Neural-network predictions

At the ML-r2SCAN+U+rVV10 level, monoclinic C₂H₉TiNBr₇P₂ (Cc, no. 9) shows an electron effective mass of 20.5 m_e.